The following values are all machine-learning estimates of the named functional's results, rather than calculations or measurements. Some random noise has been added.

With the ML-estimated HSE functional, the attachment energy (one extra neutral interstitial joining a neutral cluster, positive if bound) for Cr at an interstitial site held at a dopant-vacancy complex of composition Sb3V in Si-I works out to 1.9 eV.
For reference, the ML-estimated r²SCAN segregation energy (minimum dopant energy over interface sites minus its energy within the semiconductor) for the C-on-Si substitution in the interfacial region of CuAl/Si(110) (remark: an idealized interface) is about -1.18 eV.
If you need the relaxed adhesion energy (work per area to split the interface, minimized over which surface keeps the impurity) for an interface holding 4.9 atoms/nm² of H between Pb(001) and lithium niobate-structured LiNbO3(11-20) (remark: this method failed a lab check: a work of adhesion's change between two substrates), ML-estimated r2SCAN+rVV10 gives 0.34 J m-2.
Within ML-estimated HSE, the binding energy (positive if they attract) (between neutral defects) for vanadium on Ge's site next to vanadium on Ge's site in diamond-cubic Ge (Fd-3m) comes to about 1.6 eV.
For a vacancy decorated with one Al and two Sb on adjacent substitutional sites in α-germanium, the cluster binding energy (isolated neutral vacancy and dopants minus the neutral cluster) expected from ML-estimated HSE is about 4.0 eV.
If you need the association energy (energy released on pairing, with all species neutral) for O on the Se sublattice directly beside the H adatom in 1L WSe2, ML-estimated HSE gives 0.46 eV.
We consider interstitial Cr next to interstitial Ta in zinc-blende GaAs (F-43m), for which the ML-estimated HSE pair binding energy (> 0 is attractive) for neutral defects is 2.1 eV.
The ML-estimated r2SCAN+rVV10 prediction for the interfacial work of separation (both surfaces relaxed, impurity retained by the one that binds it more strongly) of a layer of Tl(0001) on a substrate of MnP-structured PtSi(011) with N at a coverage of 1.45 ML sandwiched between them (remark: this method has passed no lab check, and failed one on pairs that react) is 0.5 J m-2.
